# Output of a DFT surrogate for materials that may not exist (not simulated directly)

tetragonal RbAgO(110) grown on rhombohedral KErTe2(10-14) by ML-r²SCAN+rVV10 with HSE06 band edges (remark: 4f levels left out) -> valence offset (film less substrate) -1.85 eV